Estimated by a model fitted to DFT

| Crystal | Space group | Case | Functional | Remark | Result |
|---|---|---|---|---|---|
| rhombohedral LaAlO3 | R-3c | Mn in place of one Al atom next to substitutional Ti on the Al sublattice | surrogate HSE06 | shallow levels aren't counted | (+3/+2) level measured from the valence band maximum 0.64 eV |
| corundum (Al2O3) | - | nearest-neighbor pair of an iron atom at an interstitial site and a missing oxygen atom | estimated HSE06 | - | fixed-charge binding energy (q = +2) 1.25 eV |